crystal	method	remark	E [GPa]
titanium-lanthanum-niobium metallic glass (60 at.% Ti, 24 at.% La and 16 at.% Nb)	ML-r²SCAN	a learned potential made the glass; the modulus is about 15% above a fully relaxed glass's	51
amorphous germanium-silicon-phosphorus (34 at.% Ge, 38 at.% Si and 28 at.% P)	ML-r²SCAN	a learned potential made the glass; the modulus is about 15% above a fully relaxed glass's	85